Machine-learning estimates, not calculations

ML-HSE06 predicts that an O_N substitution beside a Li_Si substitution in β-Si3N4 has a E_B (neutral) of 5.42 eV. ML-estimated HSE06 gives the Ga vacancy next to an extra, interstitial Co atom in wurtzite GaN in P63mc a fixed-charge binding energy for v_Ga(-1) + Co_i(+1) → v_Ga–Co_i(0) of 4.01 eV. surrogate HSE06 gives the Pd_Ge-Na_i pair in zinc-blende SiGe in F-43m (an ordered alloy) a neutral binding energy of 1.06 eV. surrogate HSE06 predicts that Sb substituting for La next to a single Mn interstitial in rhombohedral LaAlO3 in R-3c has a pair binding energy at total charge +4 of 0.1 eV.